Properties predicted by machine learning for materials that may not exist (not first-principles results)

At the ML-r²SCAN+rVV10 level, Pm-3n Nb3Te(100) on Pnma GdGaO3(100) (remark: this method failed a lab check) shows a work of separation of 2.37 J/m2.
According to ML-r²SCAN+rVV10, P63/mmc Ti2GaN(10-10) on I4/mmm TiAl3(101) (remark: this method failed a lab check) has a work of separation of 2.21 J/m2.
According to ML-r²SCAN+rVV10, a film of TaAs2(100) (C2/m) on BaMgF4(010) (Cmc21) (remark: this method failed a lab check) has a work of separation of 0.47 J/m2.
At the ML-r²SCAN+rVV10 level, P-1 HfZrO4(001) [baddeleyite (001)] on Cmcm ZrSi2(021) (remark: this method failed a lab check) shows a work of separation of 1.54 J/m2.
At the ML-r²SCAN+rVV10 level, a film of Bi(0001) (R-3m) on Li3P(10-10) (P63/mmc) (remark: this method failed a lab check) shows a work of separation of 0.41 J/m2.
At the ML-r²SCAN+rVV10 level, a film of TaAs2(100) (C2/m) on MoSe2(0001) (P63/mmc) (remark: this method failed a lab check) shows a work of separation of 0.47 J/m2.
At the ML-r²SCAN+rVV10 level, a film of V2C(010) (Pbcn) on FeNi3(100) (Pm-3m) (remark: this method failed a lab check) shows a work of separation of 4.81 J/m2.
According to ML-r²SCAN+rVV10, a film of BaSrTi2O6(110) (I4mm) [perovskite (100)] on MoSe2(0001) (P63/mmc), lattice match 2 (remark: this method failed a lab check) has a work of separation of 0.50 J/m2.
According to ML-r²SCAN+rVV10, a film of MnBi(10-10) (P63/mmc) on NiAs(10-11) (P63/mmc) (remark: this method failed a lab check) has a work of separation of 1.61 J/m2.
At the ML-r²SCAN+rVV10 level, a film of SrGeO3(10-1) (C2/c) on As2Te3(100) (C2/m) (remark: this method failed a lab check) shows a work of separation of 0.29 J/m2.
According to ML-r²SCAN+rVV10, a film of Nd2O2S(0001) (P-3m1) on NdN(100) (Fm-3m) (remark: this method failed a lab check) has a work of separation of 1.02 J/m2.
According to ML-r²SCAN+rVV10, a film of LiF(100) (Fm-3m) on CdTe(111)B (F-43m) (remark: this method failed a lab check) has a work of separation of 0.28 J/m2.
At the ML-r²SCAN+rVV10 level, a film of In2S3(001) (I41/amd) on SrO2(001) (I4/mmm) (remark: this method failed a lab check) shows a work of separation of 0.44 J/m2.
According to ML-r²SCAN+rVV10, a film of Ru5Si3(010) (Pbam) on RbH(100) (Fm-3m) (remark: this method failed a lab check) has a work of separation of 1.17 J/m2.
According to ML-r²SCAN+rVV10, a film of Co(0001) (P63/mmc) on CuGaSe2(103) (I-42d) (remark: this method failed a lab check) has a work of separation of 1.89 J/m2.
At the ML-r²SCAN+rVV10 level, a film of TaAs(001) (I41md) on ZnGa2O4(100) (Fd-3m) (remark: this method failed a lab check) shows a work of separation of 3.76 J/m2.
According to ML-r²SCAN+rVV10, a film of Sn(110) (I41/amd) on SrBi2Ta2O9(100) (Cmc21) (remark: this method failed a lab check) has a work of separation of 1.06 J/m2.
At the ML-r²SCAN+rVV10 level, a film of DyNiSb(110) (F-43m) on HfZrO4(001) (P21) [ferroelectric hafnia (100)] (remark: this method failed a lab check) shows a work of separation of 1.54 J/m2.
According to ML-r²SCAN+rVV10, Im-3m Li(110) on I4/mcm Nb5Si3(101) (remark: this method failed a lab check) has a work of separation of 2.09 J/m2.
According to ML-r²SCAN+rVV10, Fm-3m Al(111) on Fm-3m NaF(100) (remark: this method failed a lab check) has a work of separation of 0.29 J/m2.
According to ML-r²SCAN+rVV10, a film of La2O2S(0001) (P-3m1) on CuAl2(110) (I4/mcm) (remark: this method failed a lab check) has a work of separation of 1.35 J/m2.
At the ML-r²SCAN+rVV10 level, a film of CaTiO3(010) (Pnma) on Ag2BaSnS4(001) (I222), lattice match 3 (remark: this method failed a lab check) shows a work of separation of 0.67 J/m2.
At the ML-r²SCAN+rVV10 level, a film of LuMg(111) (Pm-3m) on TiSi2(001) (Fddd) (remark: this method failed a lab check) shows a work of separation of 2.81 J/m2.
At the ML-r²SCAN+rVV10 level, Fm-3m ZrC(100) on P3221 CaIr2P2(0001) (remark: this method failed a lab check) shows a work of separation of 2.14 J/m2.